CuGaO2(11-20) [R-3m] with a PdGa(100) [P213] overlayer, coincidence cell 3 / ML-r2SCAN+rVV10 with HSE06 band edges (remark: this method failed a lab check) / electron barrier: 1.16 eV
single-layer PdSe2 on a Mg(0001) electrode / ML-r2SCAN+rVV10 with HSE06 band edges (remark: this method failed a lab check) / electron barrier: 0.91 eV
Pd(O) alloy at 650 K / ML-r²SCAN / free energy of segregation to grain boundaries: -0.54 eV
Zn2TcO4 (Pbam), (010) surface / ML-r²SCAN / ionization potential: 5.20 eV
β-Ga2O3/β-Ga0.5Al1.5O3 heterostructure, pseudomorphic on β-Al0.5In0.25Ga1.25O3(−201) / an ML model of a dielectric-dependent hybrid+SOC (remark: this method failed a lab check) / hole barrier from the first layer into the second: 0.36 eV
orthorhombic aluminum bismuth phosphide (Al5BiP4) (Pna21), (001) slab, from the bulk band edges / ML-HSE / ionization potential: 5.49 eV
triclinic ThNbGa2Ni2SbO11 (P1) / ML-r2SCAN+U / hole mass: 7.3 m_e
monoclinic Sr4AsCl5 (C2/m) / ML-r²SCAN / bulk modulus: 23.4 GPa
tetragonal Zr3O4Se2 (001) surface (I4/mmm) / ML-r²SCAN / ionization potential: 6.52 eV
In0.5Al0.1875Ga0.3125As/Al0.3125In0.6875As heterostructure, pseudomorphic on GaSb(001) / ML-HSE06+SOC (remark: this method failed a lab check) / hole barrier from the first layer into the second: 0.12 eV
tetragonal Mg-Zn-Mo-Rh compound MgZnMo3Rh9 (P-42m), migration of the Mg vacancy, path: the easiest / ML-r2SCAN on a learned potential's paths / migration barrier: 1.96 eV
orthorhombic Zn12In16Te24Se3S15 (Pmn21) / ML-r2SCAN+rVV10 / estimated band gap: 0.67 eV
maleevite (BaSi2B2O8), (001) slab, from the bulk band edges / ML-HSE / ionization potential: 8.33 eV
monoclinic Y3B2Rh5N10 (P2/m) / ML-r²SCAN / shear modulus: 111 GPa
a-Ti73B27 (2.301 g/cm3) / ML-r2SCAN+rVV10 (remark: a learned potential made the glass) / formation energy: -0.12 eV/atom
GaP/InAs on GaSb(001) / ML-HSE06+SOC (remark: this method failed a lab check) / hole barrier from the first layer into the second: 0.14 eV